Machine-learning estimates, not calculations

Crystal; Method; Remark; Result
tetragonal Zr₅Te₄ (100) deposited on B2 YbIn (100); ML-estimated r²SCAN+rVV10; -; separation work 1.33 J/m2
I4/mmm TiGa3(112) on Cmcm MgTi2O5(110); ML-estimated r²SCAN+rVV10; this method failed a lab check: work of separation; separation work 1.33 J/m2
tetragonal TaP (001) deposited on rhombohedral Ba₂PCl (101̄4); ML-estimated r²SCAN+rVV10; this method failed a lab check: work of separation; separation work 1.78 J/m2
tetragonal TiAl₃ (001) deposited on NaCl-type InTe (100); ML-estimated r²SCAN+rVV10; -; separation work 1.74 J/m2
orthorhombic ZrSi (010) deposited on tetragonal Si₃Ge (112) [diamond structure (110)]; ML-estimated r²SCAN+rVV10; this method failed a lab check: work of separation; separation work 2.14 J/m2
Ru(0001) on B2O3(01−11) (trigonal boria structure); ML-estimated r²SCAN+rVV10; this method failed a lab check: a work of adhesion's change between two substrates; ideal work of separation (W_sep) 0.55 J/m2
cubic Ir (110) deposited on tetragonal Hf₂Ge (112); ML-estimated r²SCAN+rVV10; -; separation work 5.55 J/m2
Pnnm PtGe2(101) on P4/nmm BaHCl(001); ML-estimated r²SCAN+rVV10; this method failed a lab check: work of separation; separation work 0.58 J/m2